Estimated by a model fitted to DFT

At the ML-predicted HSE06 level, Lu on Hf's site next to interstitial O in monoclinic HfO2 (remark: shallow levels aren't counted) shows a transition level for +1/0 relative to the VBM of 1.19 eV.
At the surrogate HSE06 level, Ga at a C site next to the Si vacancy in 4H-SiC (P63mc) (remark: shallow levels aren't counted) shows a position of the -2/-3 level above the VBM of 2.91 eV.